# Approximate values from a learned model for known or invented materials

Q: What does ML-HSE06 with spin–orbit coupling give for In0.9375Al0.0625As0.875Sb0.125/GaAs0.125Sb0.875 on InAs(001) (remark: this method failed a lab check)?
A: The hole barrier from the first layer into the second is -0.43 eV.

Q: What does ML-RPBE give for a (0 1 0) slab of orthorhombic SrY2Sc5Si2Ru5 (space group Immm)?
A: The adsorption energy of H by RPBE is -0.71 eV.

Task: estimate the ML-r2SCAN result for Mo3Zn on amorphous HfSiO4 (remark: a learned potential made the glass; this method failed a lab check).
Answer: effective work function 4.15 eV

Q: What does ML-r2SCAN+rVV10 give for amorphous 49.3La2O3-50.7SiO2 (mol%) (remark: a learned potential made the glass)?
A: The density is 5.28 g/cm³.

Task: estimate the ML-r2SCAN with HSE06 band edges result for Li substituting for Ca (Li_Ca) in tetragonal CaTiN2 (space group P4/nmm) (remark: further charges may be stable).
Answer: transition level above valence band (0/-1) 0.00 eV

Task: estimate the ML-r2SCAN result for a (1 2 1) slab of orthorhombic SiBH4Br (space group Pbca).
Answer: surface energy 0.03 J/m2

Task: estimate the ML-r2SCAN+rVV10 with HSE06 band edges result for Fm-3m NaCl(100) on F-43m TbNiSb(100) (remark: 4f levels left out).
Answer: valence offset (film less substrate) -5.42 eV

Task: estimate the ML-r2SCAN result for In/Mn site exchange in trigonal Mn2In3 (space group P-3m1) (charge: 0).
Answer: energy to exchange two nearby atoms 0.83 eV

Q: What does ML-r2SCAN give for rhombohedral Sr12RhAu6 (space group R-3)?
A: The plasma frequency is 1.84 eV.

Q: What does ML-r2SCAN give for a (1 1 2) slab of tetragonal YCoAs3 (space group I4mm)?
A: The surface energy is 0.78 J/m2.

Q: What does ML-r2SCAN give for a (1 1 0) slab of tetragonal Zn2AuInS4 (space group I-42m)?
A: The ionization potential is 5.92 eV.

Q: What does ML-DD-RSH-CAM give for an O-site vacancy (V_O) in monoclinic SrAmMgTaO6 (space group Pc) (remark: further charges may be stable)?
A: The transition level above valence band (0/-1) is 4.48 eV.

Q: What does ML-HSE06 give for hexagonal HgWSe2 (space group P6_3/mmc)?
A: The predicted band gap is 0.91 eV.

Q: What does ML-r2SCAN give for tetragonal Zr4Ti4SbTe3As4 (space group P-4m2)?
A: The predicted band gap is 0.00 eV.

Q: What does ML-HSE06 give for BiCdO(PO4) (space group P21/c)?
A: The predicted band gap is 4.87 eV.

Task: estimate the ML-r2SCAN+rVV10 result for the (10-1) surface of PbZrCl6 (space group C2/m).
Answer: ionization potential 7.73 eV